orthorhombic Mg10CuH6PdAu6 (Immm, orthorhombic) by ML-r²SCAN → spin polarisation of current 12 %
NiRh2As3 (P6/mmm) by ML-r²SCAN → plasmonic quality −ε1/ε2 at 633 nm 0.14
Ba3CaSi8O8N8 (P1) by ML-r²SCAN → largest clamped film e31f 0.53 C/m²
Cu2ZnSiTe2S2 (C2), (100) surface, from the bulk band edges by ML-HSE06 → electron affinity 3.27 eV
triclinic Si14H26CuO20S2 (P-1, triclinic) by ML-r²SCAN+rVV10 shifted to the HSE06 gap → onset of direct absorption at 10 per μm 6.21 eV
tetragonal Ru5AlSi4 (P4/mmm, tetragonal) by ML-r²SCAN → Young's modulus 297 GPa
tetragonal TaFeOs (I4mm, tetragonal) by ML-r²SCAN → density 16.2 g/cm³
SrSmCoNi4O8 (P-1), at 300 K by ML-r²SCAN+U → median speed (heat carriers) 2.97 km/s
rhombohedral Cd3Ga2S6 (R3, rhombohedral) by ML-r²SCAN+SOC → valence spin splitting coefficient α 0.1088 eV Å
tetragonal Ba8Zn3Ag3Pt2 (P-4m2, tetragonal) by ML-r²SCAN → permittivity at 633 nm (ε1) -5.4
monoclinic CeNi4Ge (C2/m, monoclinic) by ML-r²SCAN → highest plasma frequency 2.67 eV
orthorhombic YSbSe3 (Pnma, orthorhombic) by ML-r²SCAN+rVV10 shifted to the HSE06 gap → refractive index at 589 nm (along c) 3.77
tetragonal AgScTe2 (P-4m2, tetragonal) by ML-r²SCAN+rVV10 and r²SCAN → largest shear thickness coupling k2 1.4 %
Ta3Mo2Ir (P4/mmm) by ML-r²SCAN → elastic constant (C11) 403 GPa
tetragonal Al6In9Sb2As3Se15 (I4/mmm, tetragonal) by ML-r²SCAN+SOC → conduction spin splitting 0.0 meV
rhombohedral Hf8O7Te8S (R3, rhombohedral) by ML-r²SCANh → estimated band gap with spin-orbit coupling 1.36 eV
tetragonal K2CoSiO4 (I4/mmm, tetragonal) by ML-r²SCAN+U → lead of parallel spins over the best other order -4 meV per magnetic atom
monoclinic RbZnBrCl2 (P21/m, monoclinic) by ML-r²SCAN+rVV10 shifted to the HSE06 gap → refractive index at long wavelengths 1.68
monoclinic La2PtCu2 (C2/m, monoclinic) by ML-r²SCAN → spin polarisation of current 1 %
AlF3(0001) grown on TlBiTe2(0001) by ML-r²SCAN+rVV10 → shortest distance across 2.86 Å
monoclinic Bi5C3 (P2, monoclinic) by ML-r²SCAN → interband ε2 (2 eV) 16.8
AgGdS2 (R-3m) by ML-r²SCAN → mean phonon frequency 152 cm-1
tetragonal Ta2WSn (P42/nbc, tetragonal) by ML-r²SCAN → density 15.2 g/cm³
monoclinic K5Sb (Pm, monoclinic) by ML-r²SCAN → permittivity at 633 nm (ε2) 4.6
Sr7CaSc14Co2S32 (Cmcm) by ML-r²SCAN+SOC → conduction spin splitting coefficient α 0.0000 eV Å
γ-dicalcium germanate, nitrogen dopant on an oxygen site, in the growth that favours it most by ML-r²SCAN with HSE06 band edges (remark: further charges may be stable) → formation energy with Fermi level at valence band top (charge +2) 0.53 eV
triclinic Mg3ZnSnGe3As4P4 (P1, triclinic) by ML-r²SCAN → reflectance below the gap 0.264
rhombohedral InNbF6 (R-3, rhombohedral) by ML-HSE06 → refractive index 1.582
TaS4 (C2/c), (10-1) surface by ML-r²SCAN+rVV10 → estimated gap at face 0.84 eV
Ag13Al5 (Pm) by ML-r²SCAN → states at Fermi level 0.249 per eV per atom
triclinic Pb10H16O4 (P-1, triclinic) by ML-r²SCAN+rVV10 → Debye temperature 149 K
Fm-3m NdSe(100) on Pbam Bi2Al4O9(100) by ML-r²SCAN+rVV10 with HSE06 band edges (remark: this method failed a lab check; 4f levels left out) → hole barrier 3.20 eV